Machine-learning estimates, not calculations

compound  theory  remark  interfacial work of separation [J m-2]
fcc Pt(100) on orthorhombic FeAl3Si2(100)  estimated r2SCAN+rVV10  -  5.04
body-centered tetragonal In(101) on perovskite CaSnO3(010)  estimated r2SCAN+rVV10  this method failed a lab check: work of separation  1.14
tetragonal AgAlSe2(101) on cubic SnF3(100)  estimated r2SCAN+rVV10  -  0.57
rhombohedral ZnCO3(10-14) on rhombohedral MgCO3(10-14)  estimated r2SCAN+rVV10  -  1.37
hexagonal Co(10-10) on body-centered tetragonal In(001)  estimated r2SCAN+rVV10  -  2.33
P63/mcm Hf5Ge3(10-10) on Fd-3m MgAl2O4(110)  estimated r2SCAN+rVV10  this method failed a lab check: work of separation  2.17
orthorhombic CaTi2O4(010) on cubic Si(100)  estimated r2SCAN+rVV10  this method failed a lab check: work of separation  2.04
CsCl-type PrHg(100) on rhombohedral B13C2(01-12)  estimated r2SCAN+rVV10  -  3.96
Fm-3m ThP(100) on P63/mmc TiSe(10-10)  estimated r2SCAN+rVV10  -  0.88
orthorhombic Rb2Se3(110) on rhombohedral KPrTe2(0001)  estimated r2SCAN+rVV10  -  0.42
Pnma PtGe(011) on Immm K2PtS2(011)  estimated r2SCAN+rVV10  this method failed a lab check: work of separation  0.85
palmierite-type Sr3V2O8(0001) on SiO2(101) (P4_12_12)  estimated r2SCAN+rVV10  -  2.32